Estimates for ideal, clean interfaces

Formula & Method & Remark & Result \\
\hline
HoTl(100) on top of Be(10$\bar{1}$0) & estimated r2SCAN+rVV10 & - & interface separation energy 2.87 J m⁻² \\
body-centered cubic W(110) on top of Al$_2$Ge$_2$O$_7$(110) & estimated r2SCAN+rVV10 & this method failed a lab check: work of separation & interface separation energy 2.14 J m⁻² \\
Au(100) on top of Ge$_2$As$_2$Te$_5$(0001) & estimated r2SCAN+rVV10 & this method failed a lab check: work of separation & interface separation energy 1.11 J m⁻² \\
P63/mmc TaS2(0001) on P63/mmc SrAgP(10-10) & estimated r2SCAN+rVV10 & this method failed a lab check: work of separation & interface separation energy 0.74 J m⁻² \\
Fm-3m Ir(111) on Fd-3m Lu2Sn2O7(110) & estimated r2SCAN+rVV10 & this method failed a lab check: work of separation & interface separation energy 1.34 J m⁻² \\
Bi$_2$Al$_4$O$_9$(010) on top of MgAl$_2$O$_4$(110) & estimated r2SCAN+rVV10 & - & interface separation energy 0.77 J m⁻² \\
CuPd(110)/RuB$_2$(110) & estimated r2SCAN+rVV10 & this method has passed no lab check, and failed one on pairs that react & work of interfacial separation per unit area 3.68 J m⁻² \\
P3121 IrGe4(0001) on Fm-3m Ag(111) & estimated r2SCAN+rVV10 & - & interface separation energy 1.84 J m⁻² \\
Ti$_5$Te$_4$(110) on top of Ta(110) & estimated r2SCAN+rVV10 & - & interface separation energy 2.27 J m⁻² \\
Nb$_2$Se$_3$(10$\bar{1}$) on top of MnPd(110) & estimated r2SCAN+rVV10 & - & interface separation energy 1.38 J m⁻² \\
Cmce P(010) on I-42d SiO2(101) & estimated r2SCAN+rVV10 & - & interface separation energy 0.95 J m⁻² \\
Zr$_3$Te(101) on top of AgInS$_2$(101) & estimated r2SCAN+rVV10 & this method failed a lab check: work of separation & interface separation energy 2.29 J m⁻² \\